ML estimates for materials that may not exist (not first-principles results)

Si/Mg<sub>0.8125</sub>Hg<sub>0.1875</sub>S heterostructure, coherently strained to (110)-oriented GaAs by ML-HSE06+SOC (remark: this method failed a lab check) -> band offset CBM(Hg<sub>0.1875</sub>Mg<sub>0.8125</sub>S) − CBM(Si) 0.09 eV